Machine-learning estimates, not calculations

crystal  functional  remark  interfacial work of separation [J m-2]
cubic AlSb (100)/cubic RuTe2 (100)  ML-r2SCAN+rVV10  -  1.55
cubic InP (110)/cubic C (111)  ML-r2SCAN+rVV10  -  2.21
P6/mmm MgB2(0001) on Pnma BaH2(001)  ML-r2SCAN+rVV10  this method failed a lab check: work of separation  1.67
Pnma PdSi(101) on Pmmn RuB2(001)  ML-r2SCAN+rVV10  -  3.2
hexagonal Zr5Ge3 (10-10)/half-Heusler ThNiSn (110)  ML-r2SCAN+rVV10  this method failed a lab check: work of separation  2.87
I-4 ZnGa2Se4(001) on P4/nmm WO3(001)  ML-r2SCAN+rVV10  -  0.69
hexagonal Ta3AlC2 (0001)/cubic Laves phase YPt2 (110)  ML-r2SCAN+rVV10  -  4.37
tetragonal ZrS (001)/tetragonal BaSrTi2O6 (110) [perovskite (100)]  ML-r2SCAN+rVV10  this method failed a lab check: work of separation  0.77